Formula  Theory  Remark  per-atom formation energy [eV per atom]
Al82N8H10 glass (at.%, ρ = 2.114 g/cm³)  ML-r2SCAN+rVV10  a learned potential made the glass  -0.1
amorphous Zn65Mo22Ge13 oxide  ML-r2SCAN+rVV10  a learned potential made the glass  -1.8